Read every value below as a machine-learned estimate of what the stated method would give, not as a calculation or measurement. Some random noise has been added.

With exchange and correlation described by ML-estimated HSE06, the binding energy (positive if they attract) (between neutral defects) for a defect pair of an In vacancy and Te on the P site in zinc-blende indium phosphide (F$\bar{4}$3m, cubic) is about 1.9 eV.
As for a pair of adjacent defects in MoS₂ monolayer comprising a single Br atom replacing S and the Na adatom (remark: all defects neutral), the binding energy with ML-estimated HSE06 comes out at 0.6 eV.
With exchange and correlation described by ML-estimated HSE06, the binding energy of the complex for neutral pair from neutral constituents (isolated defects minus complex) for an Ag-for-Zn substitution complexed with a H-for-S substitution in zinc-blende ZnS (F-43m, #216) is about 1.7 eV.
With exchange and correlation described by ML-estimated HSE06, the pairing energy (neutral defects, > 0 is attractive) for an interstitial sulfur atom paired with an interstitial chromium atom (S$_\text{i}$–Cr$_\text{i}$) in ferroelectric orthorhombic hafnium oxide is 3.53 eV.
The ML-estimated HSE06 result for the complex binding energy (> 0 is attractive) for neutral defects of the complex formed by hydrogen incorporated on the oxygen sublattice and an aluminum interstitial (H(O)–Al(i)) in rhombohedral AlLaO3 (R-3c) is 1.1 eV.
What does ML-estimated HSE06 give for the binding energy (positive if they attract) (between neutral defects) of the hafnium–sodium complex (Hf_C–Naᵢ) in cubic diamond (carbon)? about 2.22 eV.
The ML-estimated HSE06 functional places the association energy (energy released on pairing) for neutral pair from neutral constituents for the Ru–vacancy complex (Ruᵢ–V_As) in CuAu-type In₀.₅Ga₀.₅As (an ordered alloy) at 2.02 eV.
Within the ML-estimated HSE06 approximation, the binding energy (positive if they attract) (between neutral defects) for a zinc interstitial defect paired with a nickel interstitial defect in zinc blende CdTe takes the value 1.3 eV.
In the case of the vacancy-Ca pair (VO–CaY) in C-type yttria, the binding energy (positive if they attract) (between neutral defects) from ML-estimated HSE06 is about 4.84 eV.
The binding energy (positive if they attract) (between neutral defects) obtained with ML-estimated HSE06 for a H$_{i}$-Zr$_{i}$ pair in quartz (silica) (P3$_{2}$21) is 2.2 eV.
The table lists the ML-estimated HSE06 binding energy (energy cost of separating the pair) for neutral defects for the Sᵢ-P_N complex in hexagonal boron nitride as 2.8 eV.
